| Formula | Space group | Method | Optical absorption coefficient for vertical transitions at a wavelength of 589 nm [per μm] |
|---|---|---|---|
| rhombohedral Rb3K3MgI8 | R-3m | ML-r2SCAN shifted to the HSE06 gap with spin–orbit coupling | 0.0 |